Predictions of a model fitted to DFT (not first-principles results):

LuN(100) grown on BaCu2Se2(100)
functional: ML-r2SCAN+rVV10
remark: this method failed a lab check
work of interfacial separation: 1.31 J/m²